Estimated by a model fitted to DFT

According to ML-r2SCAN+rVV10, CaO (100) (Fm-3m) with a Li2S (110) (Fm-3m) overlayer has a separation work of 0.5 J/m2.
According to ML-r2SCAN+rVV10, P63/mmc WS2(0001) on I4122 CdAs2(100) has a separation work of 0.44 J/m2.
According to ML-r2SCAN+rVV10, ZnGeN2 (010) (Pna21) with a W (110) (Im-3m) overlayer (remark: this method failed a lab check: work of separation) has a separation work of 3.27 J/m2.
At the ML-r2SCAN+rVV10 level, ZrNi3 (0001) (P63/mmc) with a Cu (100) (Fm-3m) overlayer shows a separation work of 3.66 J/m2.
According to ML-r2SCAN+rVV10, La (0001) (P63/mmc) with a ZrGe (001) (Pnma) overlayer has a separation work of 2.36 J/m2.
According to ML-r2SCAN+rVV10, HfO2 (101) (P42/nmc) with a Zr (0001) (P63/mmc) overlayer (remark: this method failed a lab check: work of separation) has a separation work of 2.15 J/m2.
According to ML-r2SCAN+rVV10, Hf3Te2 (001) (I4/mmm) with a LiZn (100) (Fd-3m) overlayer has a separation work of 0.65 J/m2.
According to ML-r2SCAN+rVV10, P63/mmc CaIn2P2(10-12) on Pm-3m PbTiO3(100) has a separation work of 1.01 J/m2.
At the ML-r2SCAN+rVV10 level, Cu(001) on Y2Si2O7(110) (thortveitite structure) (remark: this method failed a lab check: a work of adhesion's change between two substrates) shows an ideal work of separation (W_sep) of 1.03 J/m2.
According to ML-r2SCAN+rVV10, Cmcm CaAg(010) on P4/mmm FePd(101) has a separation work of 2.4 J/m2.
At the ML-r2SCAN+rVV10 level, CuGaS2 (110) (I-42d) with a Ni (110) (Fm-3m) overlayer (remark: this method failed a lab check: work of separation) shows a separation work of 2.25 J/m2.
According to ML-r2SCAN+rVV10, P-3m1 ZrTe2(0001) on P63/mcm Hf5Ge3(0001) has a separation work of 1.66 J/m2.
At the ML-r2SCAN+rVV10 level, Rh (001) on Zr-terminated orthorhombic perovskite-structured SrZrO3 (010) (remark: this method failed a lab check: a work of adhesion's change between two substrates) shows an ideal work of separation (W_sep) of 1.71 J/m2.
At the ML-r2SCAN+rVV10 level, LaTaO4 (100) (P21/c) with a Nb (110) (Im-3m) overlayer (remark: this method failed a lab check: work of separation) shows a separation work of 1.54 J/m2.
At the ML-r2SCAN+rVV10 level, CuSe2 (010) (Pnnm) with an Al (100) (Fm-3m) overlayer shows a separation work of 1.43 J/m2.
According to ML-r2SCAN+rVV10, ThSiO4 (110) (I41/amd) with a Cu3Au (110) (Pm-3m) overlayer (remark: this method failed a lab check: work of separation) has a separation work of 1.16 J/m2.
At the ML-r2SCAN+rVV10 level, Imm2 Cu2GeTe3(121) on P-31m Ta2N(11-2-1) shows a separation work of 2.43 J/m2.
According to ML-r2SCAN+rVV10, Sc2C (0001) (P-3m1) with an YP (100) (Fm-3m) overlayer has a separation work of 1.94 J/m2.
According to ML-r2SCAN+rVV10, Pt (111) on rock salt-structured CaO (001) (remark: this method failed a lab check: a work of adhesion's change between two substrates) has an ideal work of separation (W_sep) of 1.18 J/m2.
At the ML-r2SCAN+rVV10 level, Fe4N (111) (Pm-3m) with a MgB2 (0001) (P6/mmm) overlayer shows a separation work of 5.88 J/m2.
According to ML-r2SCAN+rVV10, Rh (001) on Zr-terminated 211 MAX-structured Zr2SnC (0001) (remark: this method has passed no lab check, and failed one on pairs that react) has an ideal work of separation (W_sep) of 5.55 J/m2.
According to ML-r2SCAN+rVV10, Mg (0001) (P63/mmc) with a Ta3AlC2 (0001) (P63/mmc) overlayer has a separation work of 3.32 J/m2.
According to ML-r2SCAN+rVV10, Mo(110) on N-ended Ti3AlN(001) (antiperovskite structure) (remark: this method has passed no lab check, and failed one on pairs that react) has an ideal work of separation (W_sep) of 3.8 J/m2.
According to ML-r2SCAN+rVV10, TiO (20-1) (C2/m) with a TiAl (001) (P4/mmm) overlayer has a separation work of 3.19 J/m2.